Estimates, from a fitted model

Columns: ML-estimated Debye temperature [kelvins]; ML-estimated compression modulus [GPa]
intermetallic HfNdY, 193 49.6
LaAg0.97Au0.03Sb2, 256 71
intermetallic EuLiMg (Pnma), 207 19.3
CaFe4P12, 685 148
BaN2Bi2, 162 46.6
iron silicide Fe3.84Si0.16, 467 163
hafnium manganese germanide HfMn2Ge3, 391 130
intermetallic Ce2AgSn12, 195 55
Na2Zr2Sb2O (I4/mmm), 209 54
lanthanum chromium arsenide LaCrAs3, 276 96
niobium iron boride Nb2FeB2, 647 255
intermetallic Pd0.7Rh0.3, 340 207
intermetallic Co5Al4Mn, 532 178
CoCrMnSi, 519 208
strontium calcium bismuth oxide Sr0.2Ca3.8Bi6O13, 258 58
thallium molybdenum fluoride TlMoF7, 170 18.4
intermetallic Al(MnSn)6, 317 76
Ba2MnCu2As2O2, 247 67
Cd3SiN (Pm-3m), 217 74
barium strontium hafnium oxide Ba0.69Sr0.31HfO3, 473 163
intermetallic YIr3, 197 207
LaCu0.4Te1.62Se0.38, 218 56
FeRhTeO5.82Se0.18, 414 131
SnGeTe3, 151 28.3